These calculated values have been blurred a little, so none is exact.

In this work, the conduction band offset ΔEc (positive if lower in In₀.₅Ga₀.₅As) for In0.5Ga0.5As/AlAs0.4375Sb0.5625 on InP(001) at the approximate HSE06+SOC level is 0.83 eV.
For the InPSb (Sb content 18.75%)–ZnSeTe (Te content 93.75%) heterointerface on a (110) GaSb substrate (remark: this method failed a lab check: barrier for electrons), the conduction band offset ΔEc (positive if lower in InP₀.₈₁₂₅Sb₀.₁₈₇₅) expected from approximate HSE06+SOC is about 1.4 eV.
For the conduction band offset ΔEc (positive if lower in β-Al₀.₂₅In₀.₅Ga₁.₂₅O₃) of β-Al0.25In0.5Ga1.25O3/β-Al0.25Ga1.75O3 on β-Ga2O3(010), approximate dielectric-dependent hybrid+SOC yields about 0.6 eV.
Within the approximate HSE06+SOC approximation, the conduction band offset ΔEc (positive if lower in In₀.₃₁₂₅Al₀.₅₆₂₅Ga₀.₁₂₅As) for the In₀.₃₁₂₅Al₀.₅₆₂₅Ga₀.₁₂₅As–In₀.₆₂₅Ga₀.₃₇₅As₀.₈₇₅P₀.₁₂₅ heterointerface on a (001) AlAs₀.₆₈₇₅Sb₀.₃₁₂₅ substrate takes the value -0.8 eV.
The conduction band offset ΔEc (positive if lower in In₀.₆₈₇₅Ga₀.₃₁₂₅P) obtained with approximate HSE06+SOC for the InGaP (In content 68.75%)–InP heterointerface on a (001) InP substrate is 0.15 eV.
Turning to the InAlAs (In content 37.5%)–AlAsSb (Sb content 6.25%) heterointerface on a (001) AlAs₀.₉₃₇₅Sb₀.₀₆₂₅ substrate, the approximate HSE06+SOC conduction band offset ΔEc (positive if lower in In₀.₃₇₅Al₀.₆₂₅As) amounts to 0.0 eV.
Property: conduction band offset ΔEc (positive if lower in In₀.₆₂₅Ga₀.₃₇₅As); system: the InGaAs (In content 62.5%)–Al₀.₅₆₂₅Ga₀.₄₃₇₅As₀.₅₆₂₅Sb₀.₄₃₇₅ heterointerface on a (001) InP substrate; approximate HSE06+SOC value: 0.95 eV.
At the approximate HSE06+SOC level, the conduction band offset ΔEc (positive if lower in Zn₀.₃₇₅Cd₀.₆₂₅S) for the ZnCdS (Zn content 37.5%)–SiGe (Ge content 93.75%) heterointerface on a (110) Ge substrate (remark: this method failed a lab check: barrier for electrons) is 0.21 eV.
In the approximate HSE06+SOC description of Al0.75Ga0.25As/In0.5Ga0.5As0.0625P0.9375 on GaAs(110), the conduction band offset ΔEc (positive if lower in Al₀.₇₅Ga₀.₂₅As) is about -0.06 eV.
Entry for the InAlP (In content 62.5%)–AlAsP (P content 37.5%) heterointerface on a (001) GaAs substrate: approximate HSE06+SOC conduction band offset ΔEc (positive if lower in In₀.₆₂₅Al₀.₃₇₅P) = about -0.4 eV.
The approximate HSE06+SOC functional places the conduction band offset ΔEc (positive if lower in In₀.₃₁₂₅Ga₀.₆₈₇₅P) for In0.3125Ga0.6875P/Al0.8125Ga0.1875As on GaAs(001) at about -0.17 eV.
For Sr0.5Pb0.5Hf0.5Ti0.5O3/LaScO3 on KTaO3(001) (remark: this method failed a lab check: barrier for electrons), approximate dielectric-dependent hybrid+SOC gives the conduction band offset ΔEc (positive if lower in Sr₀.₅Pb₀.₅Hf₀.₅Ti₀.₅O₃) as 2.07 eV.
If approximate HSE06+SOC is used for the In₀.₄₃₇₅Al₀.₃₁₂₅Ga₀.₂₅P–AlAs heterointerface on a (001) GaAs substrate, the resulting conduction band offset ΔEc (positive if lower in In₀.₄₃₇₅Al₀.₃₁₂₅Ga₀.₂₅P) is -0.05 eV.
For reference, the approximate HSE06+SOC conduction band offset ΔEc (positive if lower in GaAs₀.₃₇₅P₀.₆₂₅) for the GaAsP (P content 62.5%)–AlP heterointerface on a (110) Al₀.₅₆₂₅Ga₀.₄₃₇₅As substrate is about 0.02 eV.
Turning to the InGaSb (In content 37.5%)–In₀.₅Al₀.₁₂₅Ga₀.₃₇₅Sb heterointerface on a (110) In₀.₃₇₅Ga₀.₆₂₅Sb substrate, the approximate HSE06+SOC conduction band offset ΔEc (positive if lower in In₀.₃₇₅Ga₀.₆₂₅Sb) amounts to about 0.3 eV.
